Estimates, from a fitted model

For each compound: ML-estimated band gap [electronvolts]; ML-estimated volume per atom [Å³]
Cs2 H9 Re1, 5.07, 15.62
Ag$_3$Tb$_{0.3}$As$_{1.7}$Br$_9$, 2.53, 29.3
Br1 O2 Pb1 Tm1, 3.51, 19.53
V0.9Fe1.1O3, 0.78, 10.23
Ag1 Bi4 I9 S2, 1.34, 36.1
K$_{4.8}$Cs$_{1.2}$ZnS$_4$ (No. 186), 3.30, 30.5
La$_{2.97}$Y$_{0.03}$SiAgS$_7$, 2.70, 22.6
As2Fe2Se2O3, 1.58, 17.52
Sb$_2$Te$_{1.89}$S$_{1.11}$, 0.44, 29.2
In$_{0.59}$Ga$_{0.41}$As (No. 216), 0.68, 25.6
Ba5S4Te, 3.41, 34.3
Li$_{0.94}$Na$_{0.06}$CrAs$_2$O$_7$, 2.97, 11.69
As2 Cs2 Pd1 Se6, 1.29, 31.4
Tl$_{0.97}$In$_{0.03}$BiSeS, 0.27, 27.8
Cd3 N2 O12 Se4, 4.27, 14.84
SmLi$_3$Se$_{2.1}$S$_{0.9}$, 2.68, 20.6
Fe4 Li14 O13, 3.00, 9.78
Ag2 F2 O6 Pd1 Se2, 2.27, 14.71
Rb10Bi13HO25, 2.74, 20.1
CsFeO2, 3.10, 18.61
La1 Lu1 S3, 2.27, 23.5
Al1 K1 S2, 4.48, 25.1
HgSe4SnTl2, 1.11, 27.8
Cu1 Nb2 P1 S10, 1.49, 22.6
KBi3Se5, 0.48, 29.8
BaMgZnN2, 2.05, 16.07
Al10 Ca8 Fe12 O41, 2.19, 10.71
Cd2 S4 Si1 Zn1, 2.83, 22.0
Ba$_2$As$_{1.2}$Bi$_{0.8}$Se$_5$, 1.23, 30.0
Rb$_{0.94}$K$_{0.06}$VO$_3$, 2.98, 17.20
CdGaAs0.05Sb0.95Se, 0.96, 28.0
VAg(NO4)2, 2.51, 12.79